# ML estimates for known or invented materials

| Compound | Theory | Unrelaxed work of separation [J/m²] |
|---|---|---|
| monolayer BiOI on Ni(111) | ML-r2SCAN+rVV10 | 0.7 |
| TiTe2 contact to ML PtSe2 | ML-r2SCAN+rVV10 | 0.3 |
| Zn(0001) contact to ML InSe | ML-r2SCAN+rVV10 | 0.3 |
| Al(100) contact to ML MoSSe (Se side down) | ML-r2SCAN+rVV10 | 0.4 |
| Pd(110) contact to ML TiS3 | ML-r2SCAN+rVV10 | 1.8 |
| Os(10-10) contact to ML PtSe2 | ML-r2SCAN+rVV10 | 2.4 |
| Ir(111) contact to ML ZrS2 | ML-r2SCAN+rVV10 | 1.7 |
| TaN(110) contact to ML Bi2Se3 | ML-r2SCAN+rVV10 | 4.5 |